ML-r²SCAN predicts that a (001)-oriented surface of MgPd2 in I4/mmm, No. 139 has a specific surface energy of 1.45 J/m².